{"compound": "BeB12H12", "space_group": "P62, hexagonal", "method": "ML-r2SCAN", "hole mass (in the ab plane) [m_e]": 8.8}